ML-r²SCAN gives YTi3N5 [Pbcm, #57] a shear modulus of 120 GPa.
ML-r²SCAN gives NaZr2Te4 [P2/m, #10] a shear modulus of 18.6 GPa.
ML-DFT-LDA gives Y2Zr3Ti4Si7 [Cm] a shear modulus of 90 GPa.
ML-r²SCAN predicts that Mg7Sc6Te15Se [P-1, #2] has a bulk modulus K of 46.1 GPa.